| Compound | Space group | Case | Functional | Remark | Result |
|---|---|---|---|---|---|
| Fm-3m TiC(100) on Pm-3m Ca3SnO(110) | - | - | ML-r²SCAN+rVV10 with HSE06 band edges | this method failed a lab check | n-type Schottky barrier height 0.7 eV |
| MgHg3Te4 | P-43m | Rh on Hg's site, in the growth that favours it most | ML-r²SCAN+rVV10 with HSE06 band edges | further charges may be stable | formation energy with the Fermi level at midgap 1.4 eV |
| tetragonal ZnSiAs₂(101) contacted by trigonal Ta₂C(0001) | - | - | ML-r²SCAN+rVV10 with HSE06 band edges | this method failed a lab check | n-type Schottky barrier height 1.2 eV |
| bct In | - | dilute Ti impurity | ML-r2SCAN meta-GGA | - | solution energy E_sol (elemental solute reference) 0.3 eV |
| Ca2Ru3Ge | P63/mmc | (20-23) surface | ML-r2SCAN meta-GGA | - | γ_surf 1.4 J m-2 |
| Ta₈ReWN₆ (tantalum rhenium tungsten nitride) | #11 | - | ML-r2SCAN meta-GGA | - | estimated bandgap 0.0 eV |
| Nb₂Te₄O₁₇ | #225 | - | ML-r2SCAN meta-GGA | - | compression modulus 163 GPa |
| interface between OsB₂ and Ge(110) | - | - | ML-r²SCAN with HSE06 band edges | this method failed a lab check | n-type Schottky barrier height 0.5 eV |
| Mn(OH)I(001) surface | #62 | from the bulk band edges | ML-HSE06 hybrid DFT | - | ionisation energy 6.1 eV |
| Sn₅NiSe₆ (tin nickel selenide) | #12 | - | ML-r²SCAN+rVV10 | - | G 28 GPa |
| CaSi on ZnO(000-1) | - | - | ML-r²SCAN with HSE06 band edges | this method failed a lab check | n-type Schottky barrier height -0.1 eV |
| MgS0.8125Se0.1875/AlAs0.8125Sb0.1875 on GaAs(110) | - | - | ML-HSE06+SOC | this method failed a lab check | barrier height for electrons going from MgS₀.₈₁₂₅Se₀.₁₈₇₅ to AlAs₀.₈₁₂₅Sb₀.₁₈₇₅ -0.3 eV |
| Fm-3m Yb(100) on Fd-3m C(111) | - | - | ML-r²SCAN+rVV10 with HSE06 band edges | this method failed a lab check | n-type Schottky barrier height 4.1 eV |
| FeWO₄·H₂O | #15 | - | ML-r²SCAN+U | - | hole eff. mass 14 m_0 |
| Ti₂MnNiGeSi(010) surface | #31 | - | ML-r²SCAN+rVV10 | - | work function 4.0 eV |
| Lu₂Cr₃Al intermetallic | #166 | (022̄1) slab | ML-r2SCAN meta-GGA | - | γ_surf 1.6 J m-2 |
| orthorhombic LaGaO₃(001)/cubic ScAuSn(110) interface | - | - | ML-r²SCAN+rVV10 with HSE06 band edges | - | barrier height for holes going from LaGaO₃ to ScAuSn -4.0 eV |
| amorphous Hf60La28Ti12 oxide | - | - | ML-r²SCAN+rVV10 | a learned potential made the glass | energy of formation from the elements -3.7 eV atom⁻¹ |
| HfSnSi₂O₇ | #5 | - | ML-HSE06 hybrid DFT | - | estimated bandgap 4.1 eV |
| Nb₆Ge₇As₅ | #174 | - | ML-r2SCAN meta-GGA | - | G 97 GPa |
| Ba₆MgSi₂ (barium magnesium silicide) | #71 | - | ML-r2SCAN meta-GGA | - | compression modulus 16 GPa |
| monoclinic As₂Te₃(001) with a hexagonal WS₂(0001) overlayer | - | - | ML-r²SCAN+rVV10 | this method failed a lab check | interface separation energy 0.3 J m-2 |
| amorphous 76.5SiO₂-20.4La₂O₃-3.1P₂O₅ (mol%) | - | - | ML-r²SCAN with HSE06's shift | a learned potential made the glass; this method failed a lab check | estimated Tauc optical gap 6.6 eV |
| amorphous Si44Ga7S49 | - | - | an ML model of a learned potential | - | mass density 2.3 g/cm^3 |
| Ag | Fm-3m | dilute S solute | ML-r2SCAN meta-GGA | - | solution energy E_sol (elemental solute reference) 0.4 eV |
| RbCeMnTl₂F₁₁ | #99 | - | ML-HSE06 hybrid DFT | - | estimated bandgap 2.5 eV |
| amorphous 48.1Bi₂O₃-51.9PbO (mol%) | - | - | ML-r²SCAN+rVV10 | a learned potential made the glass | Young's modulus E 31 GPa |
| NaBiFeTaO6 | R3 | - | ML-r²SCAN+U | - | estimated bandgap 2.7 eV |
| MgGeSb2 | I-42d | interstitial H, in the growth that favours it most | ML-r²SCAN+rVV10 with HSE06 band edges | further charges may be stable | formation energy with the Fermi level at midgap 1.6 eV |
| Ge(110) surface | #227 | from the bulk band edges | ML-r2SCAN meta-GGA | - | ionisation energy 4.9 eV |
| Lu2TiO5 | C2/c | (001) surface, from the bulk band edges | ML-r2SCAN meta-GGA | - | ionisation energy 5.6 eV |
| Na₂Y₂Hg₃ intermetallic | #139 | neutral sodium vacancy, Na-rich | ML-r2SCAN meta-GGA | - | formation energy 0.6 eV |